Machine-learning estimates, not calculations

At the ML-r²SCAN+rVV10 level, cubic cobalt disilicide (111)/monoclinic bismuth vanadate (110) (remark: this method failed a lab check: work of separation) shows a work of separation per unit area of 1.1 J/m².